Calculated results with some random noise added

theta-aluminium oxide [C2/m, #12], nitrogen atom occupying an oxygen lattice site (N_{O}) by approximate DFT-HSE06 → double donor level (2+/+) above Ev 0.76 eV